Estimates for ideal, clean interfaces

Within estimated r2SCAN+rVV10, B2 HoRh(100) with a δ-Ni₂Si(001) overlayer is found to have a separation work of 4.54 J/m².

Within estimated r2SCAN+rVV10, R-3c Al2O3(11-23) on Pnma CaSnO3(010) is found to have a separation work of 1.84 J/m².

antifluorite Be₂C(111) with an orthorhombic LiC(011) overlayer was studied in estimated r2SCAN+rVV10, where its separation work equals 0.7 J/m².

Within estimated r2SCAN+rVV10, trigonal PtS₂(0001) with a rhombohedral GeTe(112̄0) overlayer is found to have a separation work of 0.31 J/m².